Estimated by a model fitted to DFT

Pm-3m LuPd (100) on top of R-3m GaGeTe (0001)
functional: estimated r2SCAN+rVV10
remark: this method failed a lab check: work of separation
work of separation per unit area: 1.56 J/m²

P-6m2 WC (10-10) on top of F-43m AlSb (100)
functional: estimated r2SCAN+rVV10
remark: this method failed a lab check: work of separation
work of separation per unit area: 2.49 J/m²

Fdd2 Y₃Ge₅ (001) on top of P4/nmm PrOCl (001)
functional: estimated r2SCAN+rVV10
remark: this method failed a lab check: work of separation
work of separation per unit area: 0.49 J/m²

P4/mmm FePt (100) on top of P6/mmm HfB₂ (10-11)
functional: estimated r2SCAN+rVV10
work of separation per unit area: 3.88 J/m²

C2/c Ta₆S (100) on top of I4/mmm NbGa₃ (112)
functional: estimated r2SCAN+rVV10
work of separation per unit area: 3.24 J/m²

Fm-3m ZrN (100) on top of Fd-3m Bi₂Ru₂O₇ (100)
functional: estimated r2SCAN+rVV10
work of separation per unit area: 2.99 J/m²

Pm-3m AuZn (110) on top of P-62m CaP (10-10)
functional: estimated r2SCAN+rVV10
remark: this method failed a lab check: work of separation
work of separation per unit area: 1.83 J/m²

P-62m TaN (10-10) on top of Pm-3m BaNbO₃ (100)
functional: estimated r2SCAN+rVV10
work of separation per unit area: 3.39 J/m²

I4/mmm Tb₂O₂Te (103) on top of F-43m CuBr (110)
functional: estimated r2SCAN+rVV10
work of separation per unit area: 0.76 J/m²

P6₃/mmc TlInS₂ (10-12) on top of Cmcm AgCuS (010)
functional: estimated r2SCAN+rVV10
work of separation per unit area: 0.76 J/m²

P4/mmm CoPt (101) on top of P6₃/mmc Os (0001)
functional: estimated r2SCAN+rVV10
work of separation per unit area: 5.31 J/m²

Fm-3m Rh2P(111) on F-43m BeS(110)
functional: estimated r2SCAN+rVV10
remark: this method failed a lab check: work of separation
work of separation per unit area: 0.91 J/m²

I4/mcm CuAl₂ (211) on top of Pmmn TaNi₃ (010)
functional: estimated r2SCAN+rVV10
work of separation per unit area: 4.4 J/m²

Fd-3m TiW(110) [bcc (110)] on Fm-3m CoSi2(110)
functional: estimated r2SCAN+rVV10
work of separation per unit area: 4.81 J/m²

Fm-3m InTe (111) on top of P6₃/mmc Re (0001)
functional: estimated r2SCAN+rVV10
work of separation per unit area: 2.03 J/m²

P4/mmm K2PdCl4(100) on R-3m NaErS2(0001)
functional: estimated r2SCAN+rVV10
work of separation per unit area: 0.79 J/m²